1. orthorhombic Ca$_2$SiO$_4$(100) on cubic BAs(110): ML-r2SCAN+rVV10 with HSE06 band edges band offset VBM(film) − VBM(substrate) -1.34 eV
2. cubic ZnSe(110) on trigonal ZrSe$_2$(0001): ML-r2SCAN+rVV10 with HSE06 band edges band offset VBM(film) − VBM(substrate) -0.22 eV
3. monoclinic InGa$_3$N$_4$(010) [wurtzite (11-20)] on orthorhombic OsAs$_2$(001), coincidence cell 2: ML-r2SCAN+rVV10 with HSE06 band edges band offset VBM(film) − VBM(substrate) -1.18 eV
4. tetragonal SrS$_2$(001) on trigonal BaMg$_2$As$_2$(0001): ML-r2SCAN+rVV10 with HSE06 band edges band offset VBM(film) − VBM(substrate) -0.97 eV
5. tetragonal CuGaTe$_2$(110) on tetragonal CuGaS$_2$(110): ML-r2SCAN+rVV10 with HSE06 band edges band offset VBM(film) − VBM(substrate) 0.70 eV
6. tetragonal Y$_2$Ge$_2$O$_7$(001) on half-Heusler LiAlSi(100): ML-r2SCAN+rVV10 with HSE06 band edges band offset VBM(film) − VBM(substrate) -4.87 eV
7. hexagonal BeO(10$\bar{1}$0) on tetragonal KN$_3$(100): ML-r2SCAN+rVV10 with HSE06 band edges band offset VBM(film) − VBM(substrate) -1.24 eV
8. orthorhombic Na$_3$AgO$_2$(011) on cubic CaS(100): ML-r2SCAN+rVV10 with HSE06 band edges band offset VBM(film) − VBM(substrate) 0.41 eV
9. trigonal La$_2$O$_2$S(0001) on cubic InP(111)B, coincidence cell 2: ML-r2SCAN+rVV10 with HSE06 band edges band offset VBM(film) − VBM(substrate) -1.14 eV
10. TiO$_2$(100) [P4$_2$/mnm] on tetragonal Ba$_2$HfS$_4$(001): ML-r2SCAN+rVV10 with HSE06 band edges band offset VBM(film) − VBM(substrate) -1.71 eV
11. cubic SrO(100) on rhombohedral RbLaSe$_2$(10$\bar{1}$4): ML-r2SCAN+rVV10 with HSE06 band edges band offset VBM(film) − VBM(substrate) -1.10 eV
12. monoclinic ZnSiO$_3$(010) on orthorhombic BaPdS$_2$(110): ML-r2SCAN+rVV10 with HSE06 band edges band offset VBM(film) − VBM(substrate) -3.12 eV
13. tetragonal Ag$_2$BaGeS$_4$(100) on tetragonal CuGaSe$_2$(110): ML-r2SCAN+rVV10 with HSE06 band edges band offset VBM(film) − VBM(substrate) -0.16 eV
14. trigonal SnS$_2$(0001) on orthorhombic GdAlO$_3$(001), coincidence cell 2: ML-r2SCAN+rVV10 with HSE06 band edges (remark: 4f levels left out) band offset VBM(film) − VBM(substrate) 0.17 eV
15. cubic Ge(111) on columbite-type MgNb$_2$O$_6$(100): ML-r2SCAN+rVV10 with HSE06 band edges band offset VBM(film) − VBM(substrate) 3.80 eV
16. orthorhombic SrBi$_2$Ta$_2$O$_9$(110) on orthorhombic MoO$_3$(100): ML-r2SCAN+rVV10 with HSE06 band edges band offset VBM(film) − VBM(substrate) 2.12 eV